Rough figures, taken from calculations and perturbed at random

approximate HSE06 gives the As-vacancy pair (As_Si–V_Si) in 4H-silicon carbide (space group P6_3mc, No. 186) (remark: As_Si–v_Si(0) can rearrange into a lower defect; As_Si–v_Si can rearrange into a lower defect) a transition level below conduction band (0/-1) of 1.17 eV.
approximate HSE06 gives the Sc-Zr pair (Sc_Hf–Zr_Hf) in hafnia (space group Pca2_1, No. 29) a transition level below conduction band (+1/0) of 6.29 eV.
approximate HSE06 gives the N-N pair (N_O–N_O) in ordered Hf0.5Zr0.5O2 (space group Pc, No. 7) (atomically ordered alloy) a transition level below conduction band (+2/+1) of 3.29 eV.
approximate HSE06 gives the Mg-Mg pair (Mg_Zr–Mg_Zr) in monoclinic zirconium dioxide (space group P2_1/c, No. 14) (remark: the host may rearrange around Mg_Zr–Mg_Zr(-1)) a transition level below conduction band (-1/-2) of 2.97 eV.
approximate HSE06 predicts that the C-Ti pair (C_Al–Ti_Al) in α-aluminum oxide (remark: C_Al–Ti_Al(-3) has rearranged away from the named sites; C_Al–Ti_Al(-4) has rearranged away from the named sites; the host may rearrange around C_Al–Ti_Al(-4)) has a transition level below conduction band (-3/-4) of 1.7 eV.
approximate HSE06 gives the F-H pair (F_i–H_i) in wurtzite gallium nitride (space group P6_3mc, No. 186) (remark: F_i–H_i can rearrange into a lower defect) a transition level below conduction band (+1/0) of 3.04 eV.